Estimates for ideal, clean interfaces

- I4/mmm In(101) on C2/m TaSb2(20-1): ML-predicted r2SCAN+rVV10 work per unit area to separate the interface into two free surfaces 1.2 J m-2